| formula | space group | method | imaginary part of the interband dielectric function at 1.25 eV |
|---|---|---|---|
| ZrSc11Rh | C2/m | ML-r2SCAN | 27.8 |
| InTi2Se4 | Fd-3m | ML-r2SCAN | 6.3 |
| Ni₁₀MgY | No. 47 | ML-r2SCAN | 34.6 |
| LaMnAgSi2 | I-4m2 | ML-r2SCAN | 19.0 |
| Pd₂TiSe₆ | No. 12 | ML-r2SCAN+rVV10 | 20.4 |
| Ga₇Ni₃ | No. 12 | ML-r2SCAN | 34.6 |
| RhTeBi₄ | No. 123 | ML-r2SCAN+rVV10 | 27.0 |
| La3Ge5 | Cmcm | ML-r2SCAN | 25.3 |
| Ga₂ZnNi₉ | No. 123 | ML-r2SCAN | 45.6 |
| CrMgGe | No. 129 | ML-r2SCAN | 13.1 |
| GaInZnLa₅ | No. 22 | ML-r2SCAN | 37.0 |
| ordered Ga₀.₇₅Al₀.₂₅Ir | No. 123 | ML-r2SCAN | 22.7 |
| Ta₄YSi₅ | No. 123 | ML-r2SCAN | 29.2 |
| Au2PdIn | Fm-3m | ML-r2SCAN | 2.37 |
| RhMn₃Sc₂₀Li₁₆ | No. 123 | ML-r2SCAN | 23.5 |
| GaCuNi | No. 8 | ML-r2SCAN | 15.4 |
| ZrMg₁₂Sc₃ | No. 123 | ML-r2SCAN | 24.3 |
| Au₆CuPd₂ | No. 12 | ML-r2SCAN | 15.5 |
| Pt₃Ni₃Sr₅C₂N₂ | No. 25 | ML-r2SCAN | 10.1 |
| NiLa₄Ge₂ | No. 122 | ML-r2SCAN | 25.6 |
| Ga₂Au₈Sr | No. 12 | ML-r2SCAN | 38.8 |
| Ca3Zn8Ga3 | Immm | ML-r2SCAN | 41.8 |
| Nb3MnRh4 | Pmma | ML-r2SCAN | 43.5 |
| ScTaN2 | R-3m | ML-r2SCAN | 17.4 |